Estimated by a model fitted to DFT

surrogate r2SCAN+rVV10 run on Ag(111) on top of B-terminated YB2(0001) (remark: this method has passed no lab check, and failed one on pairs that react) finished: work of separation = 3.05 J/m²
surrogate r2SCAN+rVV10 run on L12 HfIr3(111)/rock-salt LaBi(100) finished: work of separation = 2.52 J/m²
surrogate r2SCAN+rVV10 run on Bi(0001) on LiCl(001) (rock salt structure) (remark: this method failed a lab check: a work of adhesion's change between two substrates) finished: work of separation = 0.22 J/m²
surrogate r2SCAN+rVV10 run on cubic Mo3Ga(110)/tetragonal Ba2Nb5O9(001) finished: work of separation = 2.48 J/m²